{"formula": "HfCu2Se", "sg": "Fm-3m, No. 225", "case": "V_{Hf}^{0} center, μ_Hf at the Hf-rich limit", "xc": "ML-DFT (r2SCAN)", "defect formation energy without geometry optimisation [eV]": 1.28}
{"formula": "CdCaSrP2", "sg": "Cmc21, No. 36", "xc": "ML-r2SCAN+rVV10", "splitting of the top two valence bands [eV]": 0.078}